Wherever a method is named below, the value is a machine-learned estimate of what it would give, not a calculation or measurement. Some random noise has been added.

For the Sc3Si5 (AlB2 type with ordered vacancies)/Si(001) interface with interstitial Mn (remark: an idealized interface), the energy of segregation (dopant at the optimal interface site minus dopant in the semiconductor) at the surrogate r2SCAN level of theory is -1.9 eV.
For an interface between Cd and Si(001) containing a substitutional Zn atom (remark: an idealized interface), the interface segregation energy (referenced to the dopant inside the semiconductor, negative if the best interface site attracts it) expected from surrogate r2SCAN is -1.31 eV.
Applied to a single Be atom replacing Si sitting between the Y5Sn3 (relaxed from COD 1527516) film and the Si(001) surface (remark: an idealized interface), surrogate r2SCAN gives the interface segregation energy as about -1.70 eV.
Turning to the Zn_i defect at the interface between amorphous Zr0.9Y0.1O1.95 and Si(001) (remark: an idealized interface; a learned potential made the glass), the surrogate r2SCAN dopant segregation energy amounts to -0.76 eV.
The surrogate r2SCAN functional places the dopant segregation energy for an interstitial Mo atom at the Si(001) face beneath a layer of amorphous Al2Ti2O7 (remark: an idealized interface; a learned potential made the glass) at 0.2 eV.
